These calculated values have been blurred a little, so none is exact.

In the approximate r2SCAN (VASP, relaxed) description of wide sample 2 of an amorphous Ti0.50Si0.50 contact on Si with Se at interstitial site 2 of the film (neighbours: 3 Ti, 7 Si), the segregation energy from the bulk is -2.2 eV.
Property: segregation energy per defect; system: the Ru(10-11) GB with C_i at site 1 and C_i at site 2; approximate r2SCAN (VASP, on a learned potential's structure, cutoff ev: 450, mesh ang: 32, semicore: True) value: -0.3 eV.
The short answer is that the approximate DFT (r2SCAN) top of the highest hop in which the guest moves for diffusion of Zn-site Al via Zn vacancies in zinc-blende ZnTe (charge state -1) is 1.6 eV.
Approximate r2SCAN (VASP, relaxed) | P_i in the a-Ni0.50Si0.50 layer of a contact to Si (site 2, coordination 1 Ni + 6 Si, sample 3) | segregation energy from the bulk | about -0.46 eV
Density functional theory with approximate DFT (r2SCAN) puts the free energy of segregation to grain boundaries for Ba-doped hcp-Co at 600 K at about -1.2 eV.
In this work, the energy relative to the main interface site (in place of Al, in the second atomic layer of Al0.25Ga0.75N) for zinc sitting on aluminum or gallium sites where the Al0.25Ga0.75N layer meets the underlying GaN(0001) (2.85 x 10^14 cm^-2) at the approximate DFT (r2SCAN) level is 0.1 eV.
The work of separation obtained with approximate r2SCAN+rVV10 for P212121 Ag2SiO3(001) on P-421m AgYTe2(100) is about 2.33 J/m².
Question: For the BaMg2Sb2(10-11)/BeO(11-20) interface, what is the conduction offset (film less substrate) in approximate r2SCAN+rVV10 with HSE06 band edges? Answer: about -2.8 eV.
The approximate DFT (r2SCAN) prediction for the migration barrier (along [0 0 1]) of diffusion of N-site P via N vacancies in β-silicon nitride (charge state +1) (remark: At the highest saddle the closed shell isn't the lowest electronic state) is about 4.75 eV.
In approximate r2SCAN+rVV10 with HSE06 band edges, the valence offset (film less substrate) associated with F-43m GaSb(110) on F-43m InAs(110) is -0.1 eV.
The predicted electron barrier from the first layer into the second for the InAs1−xPx (x = 0.875)–In0.875Ga0.125As0.6875P0.3125 heterointerface (substrate: InP(001)), using approximate HSE06 + spin-orbit coupling, is -0.29 eV.
The approximate r2SCAN+rVV10 with HSE06 band edges result for the valence offset (film less substrate) of the In6S7(101)/InSe(0001) [P-6m2] interface is 1.53 eV.
In the case of the Si_i–Zn_Si pair in c-silicon (remark: Zn_Si–Si_i(0) has rearranged away from the named sites), the binding energy (positive if they attract) (between neutral defects) from approximate hybrid DFT (HSE06) is 4.06 eV.
At the approximate DFT (r2SCAN) level, the segregation energy (from the interior of Si0.75Ge0.25) for O as an interstitial at the interface of Si0.75Ge0.25 on Si(110) (1.19×10¹⁴ per cm²) (remark: the alloy is an ordered stand-in) is about 0.1 eV.
